Estimated by a model fitted to DFT

Crystal; Method; Remark; Interfacial work of separation [J/m²]
LaTaO4(100) [P2_1/c] with a ScPt(110) [Pm-3m] overlayer; surrogate r2SCAN+rVV10; this method failed a lab check: work of separation; 1.42
P42/mnm Ti2N(110) on P63mc CdSe(10-10); surrogate r2SCAN+rVV10; this method failed a lab check: work of separation; 2.47
P63/mmc BaNiO3(11-20) on P42/mmc PtS(001); surrogate r2SCAN+rVV10; -; 0.75
LaRh2(111) [Fd-3m] with a FePt(100) [P4/mmm] overlayer; surrogate r2SCAN+rVV10; -; 3.08
LaCuO3(01-12) [R-3c] with a Mo(100) [Im-3m] overlayer; surrogate r2SCAN+rVV10; -; 5.98
Ta6S(001) [C2/c] with a Ta5Si3(101) [I4/mcm] overlayer; surrogate r2SCAN+rVV10; -; 4.8
HfMo2(111) [Fd-3m] with a Pt3Si(110) [C2/m] overlayer; surrogate r2SCAN+rVV10; -; 5.59
BP(111)B [F-43m] with a Ta2C(0001) [P-3m1] overlayer; surrogate r2SCAN+rVV10; this method failed a lab check: work of separation; 3.86
Hf5Te4(110) [I4/m] with a DyH2(110) [Fm-3m] overlayer; surrogate r2SCAN+rVV10; -; 1.24
BN(100) [F-43m] with a FeNi(101) [P4/mmm] overlayer; surrogate r2SCAN+rVV10; this method failed a lab check: work of separation; 3.56
AgScO2(01-12) [R-3m] with a Gd2BiO2(103) [I4/mmm] overlayer; surrogate r2SCAN+rVV10; this method failed a lab check: work of separation; 1.15
AlN(11-20) [P6_3mc] with a RuGa2(010) [Fddd] overlayer; surrogate r2SCAN+rVV10; -; 1.81
Im-3m Na(100) on I-42d MgGeAs2(110); surrogate r2SCAN+rVV10; this method failed a lab check: work of separation; 1.17
SrF2(111) [Fm-3m] with a ZnAl2S4(111) [Fd-3m] overlayer; surrogate r2SCAN+rVV10; -; 0.86
Fe(110) on LaB6(111) (calcium hexaboride structure); surrogate r2SCAN+rVV10; this method has passed no lab check, and failed one on pairs that react; 2.97
MoB(001) [I4_1/amd] with a LiGa(100) [Fd-3m] overlayer; surrogate r2SCAN+rVV10; -; 2.51